Surrogate-model predictions

When diffusing Zr interstitials in charge state +2 in LaAlO3 (rhombohedral) is calculated with surrogate r2SCAN, the migration barrier is 1.84 eV.
We ran ML-estimated HSE06 on Sn substituting for B beside Al on the B site in bulk hexagonal BN and found that its stabilization energy of the pair in Al_B(-1) + Sn_B(-1) → Al_B–Sn_B(-2) is 0.32 eV.
We ran estimated HSE06 on a nearest-neighbor pair of Mn on the Ti site and Li on the Ti site in rutile TiO2 and found that its fixed-charge binding energy for Li_Ti(-3) + Mn_Ti(+1) → Li_Ti–Mn_Ti(-2) is 0.3 eV.
We ran estimated HSE06 on arsenic in place of one silicon atom paired with a B_Si substitution in silicon and found that its energy released by the reaction As_Si(+1) + B_Si(-1) → As_Si–B_Si(0) is 0.37 eV.
We ran ML-estimated HSE06 on a C atom occupying a N site next to Mn at a Si site in beta-Si3N4 [P63/m] and found that its binding energy of the +2 complex is -0.28 eV.
When C on Ga's site next to interstitial Li in zinc-blende GaP [F-43m] is calculated with ML-predicted HSE06, the Fermi-level-dependent binding energy at the valence band's top is -0.16 eV.
We ran surrogate HSE06 on a nearest-neighbor pair of a Fe_i interstitial and substitutional Cl on the O sublattice in β-Ga2O3 and found that its binding energy in the neutral charge state is 0.02 eV.
We ran surrogate HSE06 on the nearest-neighbour configuration of an extra Cu atom between lattice sites and one Li atom in an interstitial position in zinc-blende CdTe (remark: shallow levels aren't counted) and found that its E_C − ε(+2/0) is 0.06 eV.
When Mg on Mo's site next to N on S's site in molybdenite (MoS2) [P63/mmc] is calculated with ML-predicted HSE06 (remark: shallow levels aren't counted), the ε(-1/-2) measured down from the conduction band edge is 0.59 eV.
We ran estimated HSE06 on a nearest-neighbor pair of phosphorus in place of one indium atom and gallium in place of one indium atom in zinc-blende InP [F-43m] and found that its binding energy (positive if they attract) (Ga_In(0) + P_In(+1) → Ga_In–P_In(+1)) is 0.05 eV.
We ran ML-predicted HSE06 on a single C interstitial as a nearest neighbour of Li occupying one Ca site in fluorite CaF2 and found that its energy lowering upon pairing, Li_Ca(-1) + C_i(-1) → Li_Ca–C_i(-2) is -0.19 eV.
We ran estimated r2SCAN on vacancy-mediated P diffusion in Ge [Fd-3m] (diamond-cubic, on Ge's site, paired with a vacancy of Ge, charge +2) and found that its migration barrier is 1.51 eV.